Surrogate-model predictions

We ran ML-estimated HSE06 on Li on Hf's site next to N on O's site in monoclinic HfO2 in P21/c (remark: shallow levels aren't counted) and found that its (2+/1+) defect level above the top of the valence band is 1.69 eV. When the Cd_In-Mo_In associate in zinc-blende InP in F-43m is calculated with ML-estimated HSE06, the E_bind for Cd_In^{1-} + Mo_In^{1+} -> (Cd_In-Mo_In)^{0} (> 0 is attractive) is 0.34 eV. When the Sr_Ga-N_i associate in alpha-GaN is calculated with ML-HSE06, the E_bind for Sr_Ga^{0} + N_i^{2+} -> (Sr_Ga-N_i)^{2+} (> 0 is attractive) is 1.79 eV. We ran estimated r2SCAN on Nb diffusing interstitially in Y2O3 in Ia-3 (bixbyite, 5+ charge state) and found that its migration barrier is 2.01 eV. We ran surrogate HSE06 on the F_O-O_i associate in bixbyite In2O3 in Ia-3 and found that its E_bind for F_O^{1+} + O_i^{1+} -> (F_O-O_i)^{2+} (> 0 is attractive) is -0.33 eV. We ran ML-predicted HSE06 on the Lu_La-Ti_La associate in hexagonal La2O3 (remark: shallow levels aren't counted) and found that its (1+/0) defect level above the top of the valence band is 3.91 eV. When the Ti_Ga-Ga_i associate in beta-Ga2O3 is calculated with surrogate HSE06, the E_bind for Ti_Ga^{0} + Ga_i^{1+} -> (Ti_Ga-Ga_i)^{1+} (> 0 is attractive) is 0.29 eV. We ran ML-estimated HSE06 on the Bi_Si-Na_i associate in diamond cubic Si and found that its E_bind for Fermi energy at mid-gap (> 0 is attractive) is -0.34 eV. When Cl on O's site next to interstitial Si in Si2N2O in Cmc21 is calculated with ML-predicted HSE06, the E_bind for Cl_O^{1-} + Si_i^{0} -> (Cl_O-Si_i)^{1-} (> 0 is attractive) is 1.74 eV. We ran ML-predicted r2SCAN on vanadium migration by the interstitial mechanism in GaSb in F-43m (zinc-blende, charge 0) and found that its migration barrier is 0.82 eV. When the Sc_Mg-Y_Mg associate in MgO in Fm-3m is calculated with ML-HSE06, the E_bind for Sc_Mg^{0} + Y_Mg^{0} -> (Sc_Mg-Y_Mg)^{0} (> 0 is attractive) is 0.6 eV. When vacancy-assisted diffusion of substitutional Lu on Zn sites in ZnSe in F-43m (zinc-blende, 1- charge state) is calculated with ML-r2SCAN, the migration barrier is 1.62 eV.